Estimates from a network trained on simulations for real and hypothetical materials (not calculations)

ML-r2SCAN+rVV10 predicts that cubic ThNiSn(110) covered by hexagonal PtSn(101̄1) (remark: this method failed a lab check) has a work of separation of 2.76 J/m^2. ML-r2SCAN+rVV10 gives cubic Cu(100) covered by tetragonal YSi₂(101), lattice match 3 (remark: this method failed a lab check) a work of separation of 2.61 J/m^2. ML-r2SCAN+rVV10 gives monoclinic ScTaO₄(010) covered by cubic KF(100) (remark: this method failed a lab check) a work of separation of 0.73 J/m^2. ML-r2SCAN+rVV10 gives tetragonal CuInS₂(110) covered by orthorhombic YGe(001) (remark: this method failed a lab check) a work of separation of 1.48 J/m^2. ML-r2SCAN+rVV10 predicts that trigonal CaMg₂As₂(101̄1) covered by tetragonal Ag₂BaGeS₄(001) (remark: this method failed a lab check) has a work of separation of 0.58 J/m^2. ML-r2SCAN+rVV10 gives I4/mmm OsAl2(001) on P3121 AlAsO4(01-12), fit 2 (remark: this method failed a lab check) a work of separation of 2.73 J/m^2. ML-r2SCAN+rVV10 predicts that cubic MgSe(100) covered by orthorhombic Cs₂Se₃(010) (remark: this method failed a lab check) has a work of separation of 0.33 J/m^2. ML-r2SCAN+rVV10 predicts that Fm-3m CsF(100) on R-3m KSmS2(0001) (remark: this method failed a lab check) has a work of separation of 0.45 J/m^2. ML-r2SCAN+rVV10 predicts that I4mm Pb2ZrTiO6(110) [perovskite (100)] on F-43m NbFeSb(110) (remark: this method failed a lab check) has a work of separation of 1.74 J/m^2. ML-r2SCAN+rVV10 gives cubic Si(110) covered by cubic SnTe(110), lattice match 2 (remark: this method failed a lab check) a work of separation of 1.31 J/m^2. ML-r2SCAN+rVV10 predicts that cubic CdSe(110) covered by cubic KCl(100), lattice match 2 (remark: this method failed a lab check) has a work of separation of 0.23 J/m^2. ML-r2SCAN+rVV10 gives trigonal CaZn₂P₂(0001) covered by rhombohedral GeSb₂Te₄(0001) (remark: this method failed a lab check) a work of separation of 0.45 J/m^2. ML-r2SCAN+rVV10 predicts that cubic Rb₂S(111) covered by rhombohedral Ni₃C(011̄2) (remark: this method failed a lab check) has a work of separation of 1.02 J/m^2. ML-r2SCAN+rVV10 predicts that cubic LuRh₂(110) covered by orthorhombic Ca₂Sn(101) (remark: this method failed a lab check) has a work of separation of 2.74 J/m^2. ML-r2SCAN+rVV10 gives cubic BaSnO₃(100) covered by cubic AuZn(100) (remark: this method failed a lab check) a work of separation of 1.98 J/m^2. ML-r2SCAN+rVV10 gives Pm-3m MgAu(100) on Pm-3m LaCd(100) (remark: this method failed a lab check) a work of separation of 2.68 J/m^2. ML-r2SCAN+rVV10 gives hexagonal WC(101̄0) covered by monoclinic Ga₂Se₃(010) (remark: this method failed a lab check) a work of separation of 0.99 J/m^2. ML-r2SCAN+rVV10 gives R-3m Ti8C5(0001) on P63/mmc WS2(0001) (remark: this method failed a lab check) a work of separation of 2.20 J/m^2. ML-r2SCAN+rVV10 gives cubic GaN(110) covered by rhombohedral Y₂C(101̄4) (remark: this method failed a lab check) a work of separation of 2.40 J/m^2. ML-r2SCAN+rVV10 predicts that cubic BaS(100) covered by monoclinic InTaO₄(010) (remark: this method failed a lab check) has a work of separation of 0.84 J/m^2. ML-r2SCAN+rVV10 predicts that orthorhombic CsS(101) covered by hexagonal SrAs(101̄0), lattice match 3 (remark: this method failed a lab check) has a work of separation of 0.71 J/m^2. ML-r2SCAN+rVV10 predicts that cubic Nb(100) covered by cubic V(100) (remark: this method failed a lab check) has a work of separation of 5.01 J/m^2. ML-r2SCAN+rVV10 gives rhombohedral MgCO₃(101̄4) covered by orthorhombic CaTiO₃(010) (remark: this method failed a lab check) a work of separation of 0.91 J/m^2. ML-r2SCAN+rVV10 gives PdAs₂O₆(210) (Pmna) covered by tetragonal TaO₂(110) (remark: this method failed a lab check) a work of separation of 2.37 J/m^2. ML-r2SCAN+rVV10 gives Pm-3m NbRh3(111) on R-3c TeO3(11-20) (remark: this method failed a lab check) a work of separation of 4.30 J/m^2. ML-r2SCAN+rVV10 predicts that cubic Sr₃SnO(100) covered by hexagonal YSi₂(101̄1) (remark: this method failed a lab check) has a work of separation of 1.35 J/m^2. ML-r2SCAN+rVV10 gives Fm-3m PtIn2(111) on P-3m1 BaMg2As2(0001) (remark: this method failed a lab check) a work of separation of 1.05 J/m^2. ML-r2SCAN+rVV10 gives P-62m CaP(10-10) on Pnma Sr2Sn(001) (remark: this method failed a lab check) a work of separation of 1.30 J/m^2. ML-r2SCAN+rVV10 predicts that I4/mcm Mo5Ge3(110) on Pm-3m BaSnO3(110) (remark: this method failed a lab check) has a work of separation of 2.26 J/m^2. ML-r2SCAN+rVV10 gives trigonal Nd₂O₂Te(0001) covered by cubic CaF₂(111) (remark: this method failed a lab check) a work of separation of 1.18 J/m^2. ML-r2SCAN+rVV10 gives cubic Mo(100) covered by cubic VRh₃(100) (remark: this method failed a lab check) a work of separation of 5.35 J/m^2. ML-r2SCAN+rVV10 gives Fm-3m Rb2O(111) on Fm-3m HfO2(111), fit 2 (remark: this method failed a lab check) a work of separation of 0.27 J/m^2.